ML-r²SCAN predicts that tetragonal Na$_{2}$MgSnS$_{4}$ in #121 has an electronic dielectric constant of 4.27.
ML-r²SCAN predicts that PrMo3F15 in R3m has a static relative permittivity of 6.07.
ML-r2SCAN with HSE06's shift predicts that a-AlZrON (23.9 at.% Al, 17.3 at.% Zr, 35.9 at.% O and 23 at.% N) (remark: a learned potential made the glass; this method failed a lab check) has an estimated optical band gap E$_{g}$ from the Tauc plot of 3.69 eV.
ML-PBEsol gives rhombohedral NaHf$_{4}$N$_{5}$ in #166 a bulk elastic modulus of 186 GPa.
ML-r2SCAN+rVV10 with HSE06 band edges predicts that a cubic KTaO$_{3}$(100)/orthorhombic LaYO$_{3}$(100) heterostructure has a band offset VBM(KTaO$_{3}$) − VBM(LaYO$_{3}$) of -0.45 eV.
ML-r²SCAN gives rhombohedral Sr$_{4}$HgScSn$_{2}$ in #166 a bulk elastic modulus of 33.9 GPa.
ML-r²SCAN predicts that tetragonal Mg$_{5}$Al$_{2}$In$_{5}$Au$_{8}$ in #139 has a plasma frequency of 6.49 eV.
ML-r2SCAN+rVV10 with HSE06 band edges gives a hexagonal Ta$_{2}$GaC(0001)/tetragonal SnO(001) Schottky contact (remark: this method failed a lab check) an n-type Schottky barrier of -0.11 eV.
ML-r2SCAN+rVV10 with HSE06 band edges gives a Zn(0001)/rock salt-structured KCl(110) stack an n-type Schottky barrier of 2.80 eV.
an ML model of a learned potential predicts that a-S-As (49 at.% As, balance S) has a density (d) of 3.21 g/cm3.
ML-r²SCAN gives Be$_{3}$Al/a-Al$_{2}$O$_{3}$ (remark: a learned potential made the glass) an unrelaxed work of adhesion of 2.26 J/m².
ML-r²SCAN predicts that monoclinic NaBa$_{2}$Ag(BO$_{3}$)$_{2}$ in #14 has an ε$_{∞}$ (r2SCAN) of 3.26.
ML-r2SCAN+rVV10 predicts that orthorhombic La$_{2}$YBiTe$_{6}$ in #62 has an effective hole mass of 0.49 m_e.
ML-r2SCAN+rVV10 predicts that a-SiHfCaON (18.7 at.% Si, 13.2 at.% Hf, 4.8 at.% Ca, 52.5 at.% O and 10.8 at.% N) (remark: a learned potential made the glass) has a mass per unit volume of 5.11 g/cm3.
ML-r2SCAN+rVV10 predicts that triclinic C$_{6}$H$_{3}$O$_{2}$NBr$_{2}$ in #2 has an effective mass of electrons of 5.1 m_e.
ML-r²SCAN predicts that cubic FeCo$_{7}$(411) in #229 has a WF of 4.51 eV.